amorphous Ta62Te21La17 oxide by ML-r²SCAN+rVV10 (remark: a learned potential made the glass) → formation energy per atom (E_form) -2.80 eV/atom
amorphous Ti0.58Ge0.32La0.1O1.95 by ML-r²SCAN+rVV10 (remark: a learned potential made the glass) → formation energy per atom (E_form) -2.84 eV/atom
amorphous As41Sb21Se38 by ML-r²SCAN+rVV10 (remark: a learned potential made the glass) → formation energy per atom (E_form) -0.02 eV/atom
amorphous Sb69Te14Zn17 by ML-r²SCAN+rVV10 (remark: a learned potential made the glass) → formation energy per atom (E_form) 0.03 eV/atom
amorphous Si49Y30Zr21 oxide by ML-r²SCAN+rVV10 (remark: a learned potential made the glass) → formation energy per atom (E_form) -3.38 eV/atom
amorphous Fe56Ni26B18 by ML-r2SCAN (remark: a learned potential made the glass) → formation energy per atom (E_form) 0.01 eV/atom
amorphous As3S70Y27 by ML-r²SCAN+rVV10 (remark: a learned potential made the glass) → formation energy per atom (E_form) -1.50 eV/atom
amorphous N39Si22Zr39 by ML-r2SCAN (remark: a learned potential made the glass) → formation energy per atom (E_form) -1.23 eV/atom